A machine-learned model estimated all of the following values to approximate the stated functional; they are not calculations or measurements. Some random noise has been added.

Result for a complex of a Na interstitial defect and a vanadium interstitial defect in zinc-blende SiGe (ordered alloy), ML-predicted HSE level, binding energy E_b (neutral defects, positive = bound): 1.2 eV.
Evaluating the total complex binding energy (summed formation energies of the neutral constituents minus that of the neutral cluster) for a dopant-vacancy complex of composition Mg2Sb2V in diamond cubic silicon with ML-predicted HSE gives 7.3 eV.
The binding energy of the added interstitial for a vacancy decorated with three Ge on adjacent substitutional sites in diamond cubic Si (Fd-3m) with the Au interstitial attached (remark: all defects neutral), according to ML-predicted HSE, is 5.2 eV.
The interstitial trapping energy obtained with ML-predicted HSE for an extra S atom between lattice sites trapped by a monovacancy with three P substituted in its first shell in Si (remark: all defects neutral) is 2.6 eV.
The entry for a complex of a substitutional Bi impurity and a substitutional Mn impurity in diamond cubic elemental silicon records the ML-predicted HSE binding energy of the complex (neutral pair from neutral constituents, isolated defects minus complex) as about 1.6 eV.
For the E$_{b}$ (> 0 is attractive) for neutral pair from neutral constituents for a defect pair of vanadium on a lattice site and interstitial Ni in diamond-cubic germanium, the ML-predicted HSE value is about 0.87 eV.
Q: What is the ML-predicted HSE complex binding energy (positive = bound) for neutral pair from neutral constituents for substitutional selenium on the silicon site neighboring interstitial platinum in zinc-blende Si₀.₅Ge₀.₅ (ordered alloy phase)? A: 0.7 eV.
If you need the binding energy (positive if they attract) (between neutral defects) for C on Si's site next to Pt on Si's site in diamond cubic Si (Fd-3m), ML-predicted HSE gives 0.27 eV.
With the ML-predicted HSE functional, the association energy (positive = bound) for neutral defects for vanadium on Ge's site next to interstitial W in zinc-blende SiGe (F-43m, an ordered alloy) works out to 1.5 eV.
In ML-predicted HSE, the binding energy of the complex (> 0 is attractive) for neutral defects associated with a pair made of a Nb interstitial defect and a N interstitial defect (Nbᵢ–Nᵢ) in Ge is 2.45 eV.
The ML-predicted HSE number for the binding energy (energy released on pairing) for neutral pair from neutral constituents of substitutional Mg paired with the Li interstitial (Mg(Si)–Li(i)) in Si is about 1.06 eV.
